Surrogate-model predictions

ML-estimated r²SCAN+rVV10 run on film of hafnium oxide (010) [Pbca] on cubic rubidium hexachlorostannate (100) finished: work of separation = 0.4 J/m²
ML-estimated r²SCAN+rVV10 run on molybdenum diboride (10−14) (rhombohedral molybdenum diboride type)/iron(110) interface (remark: this method has passed no lab check, and failed one on pairs that react) finished: work of separation = 4.5 J/m²
ML-estimated r²SCAN+rVV10 run on film of cubic copper(I) bromide (110) on orthorhombic Na2PtO2(001) finished: work of separation = 0.4 J/m²
ML-estimated r²SCAN+rVV10 run on Im-3m Li(110) on P-62m Pt2Ge(10-10) finished: work of separation = 2.6 J/m²
ML-estimated r²SCAN+rVV10 run on Ti-terminated lead titanate (100) (tetragonal perovskite type)/cerium(001) interface (remark: this method failed a lab check: a work of adhesion's change between two substrates) finished: work of separation = 2.6 J/m²
ML-estimated r²SCAN+rVV10 run on film of cubic Pd3Sn(111) on β-TeO3(0001) (remark: this method failed a lab check: work of separation) finished: work of separation = 2.5 J/m²
ML-estimated r²SCAN+rVV10 run on film of FeB-type zirconium monogermanide (010) on orthorhombic yttrium orthoaluminate (001) (remark: this method failed a lab check: work of separation) finished: work of separation = 2.1 J/m²
ML-estimated r²SCAN+rVV10 run on Sr(111) on PtCoO2(01−12) (delafossite structure) (remark: this method has passed no lab check, and failed one on pairs that react) finished: work of separation = 2.4 J/m²
ML-estimated r²SCAN+rVV10 run on film of tetragonal AlInP2(001) [zincblende (100)] on cubic rubidium sulfide (110) finished: work of separation = 0.8 J/m²
ML-estimated r²SCAN+rVV10 run on film of zircon-type zirconium silicate (110) on layered antiperovskite Na4OI2(001) finished: work of separation = 0.4 J/m²
ML-estimated r²SCAN+rVV10 run on film of orthorhombic germanium difluoride (100) on cubic Cu3VS4(110) finished: work of separation = 0.6 J/m²
ML-estimated r²SCAN+rVV10 run on film of tetragonal zinc diphosphide (001) on rhombohedral bismuth selenide (0001) finished: work of separation = 0.4 J/m²
ML-estimated r²SCAN+rVV10 run on film of cubic scandium monosulfide (100) on cubic Nb3Al2C(100) finished: work of separation = 2.1 J/m²
ML-estimated r²SCAN+rVV10 run on film of rhombohedral Bi4Se3(0001) on trigonal nickel ditelluride (0001) finished: work of separation = 0.4 J/m²
ML-estimated r²SCAN+rVV10 run on film of hexagonal Nb3S4(10-10) on cubic LaPb3(110) finished: work of separation = 1.6 J/m²
ML-estimated r²SCAN+rVV10 run on P63/mmc Mg(0001) on I41/amd ScVO4(101) (remark: this method failed a lab check: work of separation) finished: work of separation = 1.1 J/m²
ML-estimated r²SCAN+rVV10 run on film of cubic zirconia(111) on rhombohedral gallium fluoride (0001) finished: work of separation = 1.3 J/m²
ML-estimated r²SCAN+rVV10 run on film of bcc radium(110) on tetragonal CuMnAs(001) finished: work of separation = 1.9 J/m²
ML-estimated r²SCAN+rVV10 run on carbon(0001) (graphite structure)/cobalt aluminide (110) interface (remark: this method failed its lab check) finished: work of separation = 0.3 J/m²
ML-estimated r²SCAN+rVV10 run on film of hexagonal AuSn(10-10) on B2 VTc(111) finished: work of separation = 3.1 J/m²
ML-estimated r²SCAN+rVV10 run on film of cubic cadmium telluride (110) on γ-AgI(110) finished: work of separation = 0.6 J/m²
ML-estimated r²SCAN+rVV10 run on film of cubic LaNi2(110) on rhombohedral RbHoO2(10-14) (remark: this method failed a lab check: work of separation) finished: work of separation = 1.3 J/m²
ML-estimated r²SCAN+rVV10 run on film of hexagonal LiPd(10-11) on cubic tetrairon nitride (110) finished: work of separation = 2.5 J/m²
ML-estimated r²SCAN+rVV10 run on film of monoclinic Ni3Sn4(001) on cubic LaCd(100) finished: work of separation = 2.5 J/m²